* In3Mg2Pt2 (Cmcm): ML-r2SCAN resistivity scaling figure of merit ρλ for the best axis 13.2 ×10⁻¹⁶ Ω m²
* Sc6BiAs2Se3 (R3): ML-r2SCAN resistivity scaling figure of merit ρλ for the best axis 20.7 ×10⁻¹⁶ Ω m²
* Ge2MgHfIr4 (R-3m): ML-r2SCAN resistivity scaling figure of merit ρλ for the best axis 11.2 ×10⁻¹⁶ Ω m²
* Ta2PtS4 (P-3m1): ML-r2SCAN+rVV10 resistivity scaling figure of merit ρλ for the best axis 27.3 ×10⁻¹⁶ Ω m²
* Zr2P3O12 (R-3c): ML-r2SCAN resistivity scaling figure of merit ρλ for the best axis 62.0 ×10⁻¹⁶ Ω m²
* La6InSn (P4/mmm): ML-r2SCAN resistivity scaling figure of merit ρλ for the best axis 15.2 ×10⁻¹⁶ Ω m²
* AlIr2Si (P63/mmc): ML-r2SCAN resistivity scaling figure of merit ρλ for the best axis 8.9 ×10⁻¹⁶ Ω m²
* Zn16Mg28La4CaSr7 (Cmmm): ML-r2SCAN resistivity scaling figure of merit ρλ for the best axis 16.7 ×10⁻¹⁶ Ω m²